{"formula": "SiNbF6", "sg": "Fm-3m", "xc": "ML-r²SCAN+U", "formation energy [eV/atom]": -3.19}
{"formula": "Zn3FeGaO6", "sg": "R3m", "xc": "ML-r2SCAN meta-GGA", "shear modulus [GPa]": 57}
{"formula": "Li2TeCl6 (10-11)", "sg": "P-31m", "xc": "ML-r2SCAN meta-GGA", "surface energy [J/m2]": 0.11}
{"formula": "ZrTi2Si6 (001)", "sg": "Cmcm", "xc": "an ML model of the study of adsorption in HSE06+D4 (starting from r²SCAN's structures)", "adsorption energy of S by HSE06+D4 [eV]": -2.09}
{"formula": "AlRu/SiO2", "xc": "ML-r2SCAN meta-GGA", "remark": "a learned potential made the glass", "unrelaxed work of separation [J/m²]": 0.94}
{"formula": "NiSiO3 (14-50)", "sg": "R-3", "xc": "ML-RPBE", "adsorption energy of O by RPBE [eV]": 2.73}
{"formula": "Pt3Sn(111)/1L MoTe2", "xc": "ML-r²SCAN+rVV10", "unrelaxed work of separation [J/m²]": 1.14}
{"formula": "Mg3ZnGa", "sg": "P1", "case": "magnesium vacancy diffusion, path: the easiest", "xc": "ML-r²SCAN on a learned potential's paths", "migration barrier [eV]": 0.44}
{"formula": "VNi47Ge16", "sg": "I4/mmm", "xc": "ML-r2SCAN meta-GGA", "mean linear thermal expansion at 300 K [ppm/K]": 11.5}
{"formula": "C15 NpNi2", "xc": "ML-r2SCAN meta-GGA", "estimated band gap [eV]": 0.00}
{"formula": "CaS3O10", "sg": "P2_1/c", "case": "N_O center, in the growth that favours it most", "xc": "ML-r²SCAN with HSE06 band edges", "remark": "further charges may be stable", "formation energy with Fermi level in mid gap [eV]": 1.81}
{"formula": "KVO3 (1-10)", "sg": "P-1", "case": "from the bulk band edges", "xc": "ML-r2SCAN meta-GGA", "ionization energy [eV]": 6.83}
{"formula": "Ge2SO", "sg": "P21/c", "case": "(10-1) surface", "xc": "ML-r²SCAN+rVV10", "surface energy [J/m2]": 0.29}
{"formula": "Cu2Sc2Hf5N8", "sg": "P-3m1", "xc": "ML-r2SCAN meta-GGA", "shear modulus [GPa]": 115}
{"formula": "FePS4 bilayer", "xc": "ML-r²SCAN+rVV10", "remark": "this method failed a lab check", "work of separation [J/m²]": 0.234}
{"formula": "SrCu(SeO3)2", "sg": "C2/c", "xc": "ML-r²SCAN and HSE06", "static dielectric constant": 7.1}
{"formula": "PtTe(0001) contact to ZrS2(0001)", "xc": "ML-r²SCAN+rVV10 with HSE06 band edges", "remark": "this method failed a lab check", "electron barrier [eV]": 0.26}
{"formula": "KErBeSiO5", "sg": "Cmcm", "case": "at 300 K", "xc": "ML-r2SCAN meta-GGA", "isotopically pure lattice thermal conductivity [W/(m K)]": 4.5}
{"formula": "Pd5Ge (101)", "sg": "C2/m", "xc": "ML-RPBE", "surface energy [J/m2]": 1.03}
{"formula": "Si0.83Ta0.17O2.085 glass", "xc": "ML-HSE06 hybrid DFT", "remark": "a learned potential made the glass", "estimated gap with tail states [eV]": 5.60}
{"formula": "CaInFeS4", "sg": "Cmcm", "xc": "ML-r2SCAN meta-GGA", "electronic permittivity": 5.81}
{"formula": "Li2Zn3O4", "sg": "R-3m", "xc": "ML-r2SCAN meta-GGA", "estimated band gap [eV]": 1.89}
{"formula": "Fe2B(101)/V2AlC(10-10) interface", "xc": "ML-r²SCAN+rVV10", "remark": "this method failed a lab check", "work of separation [J/m²]": 2.98}
{"formula": "Ba3Al on amorphous HfSiO4", "xc": "ML-r2SCAN meta-GGA", "remark": "a learned potential made the glass", "unrelaxed work of separation [J/m²]": 2.50}
{"formula": "NaAlF4(010)/Nb2O5(100) interface", "xc": "ML-r²SCAN+rVV10", "remark": "this method failed a lab check", "work of separation [J/m²]": 0.41}
{"formula": "MgSe0.625S0.375/Zn0.0625Cd0.625Mg0.3125S (substrate: Zn0.0625Cd0.9375S(001))", "xc": "ML-HSE06+SOC", "remark": "this method failed a lab check", "hole barrier from the first layer into the second [eV]": -0.11}
{"formula": "BePo", "sg": "F-43m", "case": "neutral V_Be center, Be-rich", "xc": "ML-r2SCAN meta-GGA", "formation energy [eV]": 1.37}
{"formula": "Cr2Ba2O5", "sg": "R-3m", "xc": "ML-r²SCAN+rVV10", "formation energy [eV/atom]": -2.72}
{"formula": "Tm3Ga5O12", "sg": "Ia-3d", "xc": "ML-HSE06+D3", "static dielectric constant": 13.0}
{"formula": "bcc Ni", "case": "isolated Sn solute atom", "xc": "ML-r2SCAN meta-GGA", "heat of solution from its element [eV]": 0.05}
{"formula": "K3NaBaW3O12 (100)", "sg": "Ia-3", "xc": "ML-r2SCAN meta-GGA", "ionization energy [eV]": 5.74}
{"formula": "Pb5(AsO4)3I", "sg": "P6_3/m", "xc": "ML-r2SCAN meta-GGA", "hole mass [m_e]": 1.41}